Surrogate-model predictions

alpha-GaN, barium replacing a gallium atom next to silicon at a gallium site by estimated HSE06 → binding energy (positive if they attract) (between neutral defects) 2.99 eV
3C-SiC (space group F-43m), Pd on C's site next to interstitial Li by ML-predicted HSE06 → binding energy with the Fermi level at mid-gap 0.58 eV
monoclinic HfO2 (space group P21/c), S on the O sublattice as a nearest neighbour of a single Br atom replacing O by estimated HSE06 → pair binding energy (Br_O(+1) + S_O(+4) → Br_O–S_O(+5)) 0.09 eV
InGaZnO4 (space group P2/m), Nb substituting for Zn in the first coordination shell of one Mn atom in an interstitial position, an ordered alloy by ML-estimated HSE06 → binding energy (positive if they attract) (Fermi level at the valence band's top) -2.55 eV
silicon, Al replacing a Si atom paired with a Cl interstitial by ML-HSE06 → Fermi-level-dependent binding energy at the valence band's top 1 eV
theta-Al2O3, one F atom in an interstitial position and a single Ge atom replacing Al side by side by ML-predicted HSE06 → binding energy associated with Ge_Al(-1) + F_i(-1) → Ge_Al–F_i(-2) -0.05 eV
monoclinic Ga2O3, Mo_Ga-Re_Ga pair by ML-estimated HSE06 → pair binding energy (Mo_Ga(+2) + Re_Ga(+3) → Mo_Ga–Re_Ga(+5)) -1.85 eV